Machine-learning estimates, not calculations

At the ML-r2SCAN+rVV10 level, MgCl2 (0001) with a TaTe2 (20-1) overlayer (remark: this method failed a lab check: work of separation) shows a work of separation of 0.22 J/m^2.
According to ML-r2SCAN+rVV10, Nb2AlC (0001) with a ZrB2 (0001) overlayer has a work of separation of 8.35 J/m^2.
According to ML-r2SCAN+rVV10, Pm-3m SmRh(110) on P63/mmc Tm(0001) has a work of separation of 2.92 J/m^2.
According to ML-r2SCAN+rVV10, UO3 (100) with an Ag (111) overlayer (remark: this method failed a lab check: work of separation) has a work of separation of 0.75 J/m^2.
According to ML-r2SCAN+rVV10, Ti (10-11) with a PrMg (100) overlayer has a work of separation of 2.57 J/m^2.
At the ML-r2SCAN+rVV10 level, Co2Si (001) with a Nd (0001) overlayer shows a work of separation of 3.48 J/m^2.
According to ML-r2SCAN+rVV10, Pd3Sn (100) with a Cu3Al (021) overlayer has a work of separation of 3.52 J/m^2.
According to ML-r2SCAN+rVV10, SnO (001) with a Hf2N2S (01-11) overlayer has a work of separation of 0.27 J/m^2.
According to ML-r2SCAN+rVV10, Na2PtO2 (010) with a Zr3AlN (001) overlayer (remark: this method failed a lab check: work of separation) has a work of separation of 1.74 J/m^2.
At the ML-r2SCAN+rVV10 level, Cs2O (10-14) with a Ca (110) overlayer (remark: this method failed a lab check: work of separation) shows a work of separation of 0.89 J/m^2.
At the ML-r2SCAN+rVV10 level, Pm-3m RuAl(110) on I4/mmm Cs2HgO2(101) (remark: this method failed a lab check: work of separation) shows a work of separation of 0.42 J/m^2.
At the ML-r2SCAN+rVV10 level, Ca4As2O (001) with a LaCuO2 (11-20) overlayer shows a work of separation of 0.92 J/m^2.
At the ML-r2SCAN+rVV10 level, BaNbO3 (110) with a Pt2Si3 (10-10) overlayer shows a work of separation of 1.69 J/m^2.
At the ML-r2SCAN+rVV10 level, LiCoO2 (0001) with a Ni (100) overlayer (remark: this method failed a lab check: work of separation) shows a work of separation of 1.01 J/m^2.
According to ML-r2SCAN+rVV10, P3121 GaPO4(10-12) on Immm RbO(011) has a work of separation of 0.82 J/m^2.
According to ML-r2SCAN+rVV10, TiO (001) with a MoC (11-20) overlayer has a work of separation of 3.43 J/m^2.
At the ML-r2SCAN+rVV10 level, BaSi2O5 (100) with a NbRu (101) overlayer (remark: this method failed a lab check: work of separation) shows a work of separation of 1.18 J/m^2.
According to ML-r2SCAN+rVV10, Zr5Al3C (10-10) with a Tc (10-10) overlayer has a work of separation of 4.29 J/m^2.
According to ML-r2SCAN+rVV10, hexagonal GaN (11-20) with a TmTl (110) overlayer (remark: this method failed a lab check: work of separation) has a work of separation of 1.94 J/m^2.
According to ML-r2SCAN+rVV10, hexagonal YSi2 (10-10) with a TiSi2 (001) (Fddd) overlayer has a work of separation of 2.24 J/m^2.
At the ML-r2SCAN+rVV10 level, Fd-3m Ti2C(111) on Pm-3m TbHg(111) shows a work of separation of 3.16 J/m^2.
According to ML-r2SCAN+rVV10, CaGeN2 (001) with a Hf2Te (001) overlayer (remark: this method failed a lab check: work of separation) has a work of separation of 1.31 J/m^2.
At the ML-r2SCAN+rVV10 level, NbAu2 (11-20) with a Ni3N (11-21) overlayer shows a work of separation of 3.87 J/m^2.
According to ML-r2SCAN+rVV10, CrB (010) with a HfC (100) overlayer has a work of separation of 3.79 J/m^2.
According to ML-r2SCAN+rVV10, Fm-3m Rh(110) on P-3m1 PtSe2(0001) has a work of separation of 1.89 J/m^2.
According to ML-r2SCAN+rVV10, Mg2Si (110) with an orthorhombic CaSnO3 (100) overlayer has a work of separation of 1.91 J/m^2.
At the ML-r2SCAN+rVV10 level, Nb2Se (100) with an Al (111) overlayer shows a work of separation of 1.86 J/m^2.
According to ML-r2SCAN+rVV10, Cu (100) with a Hf2Te (100) overlayer has a work of separation of 2.3 J/m^2.
At the ML-r2SCAN+rVV10 level, Ba2ZnAs2 (010) with a Zr2Se (110) overlayer (remark: this method failed a lab check: work of separation) shows a work of separation of 1.22 J/m^2.
According to ML-r2SCAN+rVV10, Pm-3n Mo3Si(100) on P42/n Zr3Si(100) has a work of separation of 4.13 J/m^2.
At the ML-r2SCAN+rVV10 level, the interface between Ce (001) and Si-terminated La2SiO5 (010) (remark: this method failed a lab check: a work of adhesion's change between two substrates) shows a work of separation of 1.15 J/m^2.
At the ML-r2SCAN+rVV10 level, GaGeTe (0001) with a PtS (100) overlayer shows a work of separation of 0.7 J/m^2.